Approximate values from a learned model for known or invented materials

crystal, symmetry, case, theory, remark, result
AuTi3N, Pm-3m, -, ML-DFT-r2SCAN, -, shear elastic modulus 109 GPa
amorphous Co42Hf37Nb21 oxide, -, -, ML-r²SCAN with HSE06's shift, a learned potential made the glass; this method failed a lab check, estimated Tauc gap 4.19 eV
Al3Sc(111) on HfO2(101) (tetragonal zirconia structure), -, -, ML-r²SCAN+rVV10, this method failed a lab check, W_sep 1.17 J/m²
"non-crystalline Sn–Y–O (31.6 at.% Sn, 2 at.% Y and 66.3 at.% O)", -, -, ML-r²SCAN+rVV10, a learned potential made the glass, tensile modulus 128 GPa
Re4PtW4Au, P-3m1, -, ML-DFT-r2SCAN, -, ωp 4.12 eV
Hg2Ru5Mg4, I4/mmm, (001) slab, ML-DFT-r2SCAN, -, surface energy σ 0.36 J/m²
"non-crystalline Zr–Hf–Si–O (12 at.% Zr, 11.3 at.% Hf, 10 at.% Si and 66.7 at.% O)", -, -, ML-r²SCAN+rVV10, a learned potential made the glass, dens. 5.79 g cm⁻³
non-crystalline SrTeSe (atomic ratio Sr:Te:Se = 52:34:14), -, -, ML-DFT-r2SCAN, a learned potential made the glass, DC dielectric constant 15.2
"R-3m PtCoO2 (01-12) on top of P4/mbm Hf3Ge2 (100), fit 3", -, -, ML-r²SCAN+rVV10, this method failed a lab check, W_sep 3.62 J/m²
I4/mmm Ba3In2O6 (001)/C2/c Y2MoO6 (100) interface, -, -, ML-r²SCAN+rVV10 with HSE06 band edges, -, VBM of Ba3In2O6 relative to Y2MoO6 0.33 eV
Au3Ag25Sc30Rb2, I4/mmm, -, ML-DFT-r2SCAN, -, bulk modulus B 57 GPa
Zn16Cd16OS31, Cmm2, -, ML-DFT-r2SCAN, -, formation energy -0.89 eV per atom